Learned estimates of DFT results for real and hypothetical materials

Calculations on a substitutional indium impurity at the silicon site (In(Si)) in Ag2CdSiSe3S [Cm] with an ML model of the study of a defect (r2SCAN+rVV10, against HSE06's band edges) (remark: further charges may be stable) yield a defect formation energy for a midgap Fermi level, minimized over the allowed atomic chemical potentials of 0.3 eV.

With ML-r2SCAN+rVV10, we obtain for MgBeSe2 [R3m] an electron effective mass m* of 0.3 m₀.

Calculations on a neutral In vacancy in Sr2MgIn3Al4 [P-4m2] (In-rich) with ML-r²SCAN yield a defect formation enthalpy ΔHf of 1.1 eV.

Calculations on a substitutional cobalt impurity at the hydrogen site (Co(H)) in Rb2AuGaH6 [Cm] (in the growth environment that most promotes this defect) with ML-r2SCAN with HSE06 band edges (remark: further charges may be stable) yield a defect formation energy at mid-gap of 2.6 eV.

Calculations on amorphous Hf88Zr12 oxynitride with 48% N with ML-r2SCAN+rVV10 (remark: a learned potential made the glass) yield a formation energy of -2.7 eV/atom.

Calculations on Nb0.86W0.14O2.57 glass with ML-r2SCAN+rVV10 (remark: a learned potential made the glass) yield a formation energy of -2.7 eV/atom.

Calculations on Co7H15Ni78 glass (mass density 2.128 g cm⁻³) with ML-r2SCAN+rVV10 (remark: a learned potential made the glass) yield a modulus of elasticity of 136 GPa.

Calculations on the β-(Al0.25Ga0.75)2O3/β-Al0.25In0.25Ga1.5O3 heterojunction, (010) orientation, at the in-plane lattice constant of β-Al0.75Ga1.25O3 with an ML model of a dielectric-dependent hybrid + spin-orbit coupling (remark: this method failed a lab check) yield a VBM of β-Al0.5Ga1.5O3 relative to β-Al0.25In0.25Ga1.5O3 of 0.0 eV.